Formula	Space group	Case	Method	Remark	Result
BaLaCuTe3 (barium lanthanum copper telluride)	C2, no. 5	-	ML-r2SCAN+rVV10 and r2SCAN	-	largest longitudinal piezoelectric charge coefficient 10 pC/N
Al23Ge6TaSe48	Pm, no. 6	-	ML-r²SCAN	-	volume 27 Å^3/atom
PtF4	Fdd2	-	ML-r2SCAN shifted to the HSE06 gap	-	ideal PCE at 0.5 μm absorber thickness (direct transitions only) 1 %
tungsten sulfoselenide (WSeS)	P63mc, no. 186	interstitial silver	ML-r2SCAN+rVV10, against HSE06's band edges	-	ionisation energy of the defect's deepest level with respect to the closer band edge 0.27 eV
Ta4InFe3O16 (tantalum indium iron oxide)	P21/m, no. 11	-	ML-r²SCAN	-	vibrational free energy F_vib at T = 600 K -41 meV/atom
Mo2Tb3Li6O12F3	R3, no. 146	-	ML-r2SCAN with spin–orbit coupling	4f levels left out	r2SCAN gap with SOC 4.0 eV
Ge9Mo4O3	P63/mmc, no. 194	-	ML-r²SCAN	-	stiffness matrix element C12 92 GPa
rubidium zinc fluoride (RbZnF3)	P-1, no. 2	-	ML-r²SCAN	-	vibrational free energy F_vib at T = 50 K 38 meV/atom